| Formula | Symmetry | System | Functional | Formation enthalpy [eV] |
|---|---|---|---|---|
| Zn2SnSiAs4 | I-4 | V_As[0] defect, As-rich | ML-r2SCAN+rVV10 | 2.43 |
| GaTaO4 | P2_1/c | V_Ga[0] defect, Ga-rich | ML-DFT-r2SCAN | 9.04 |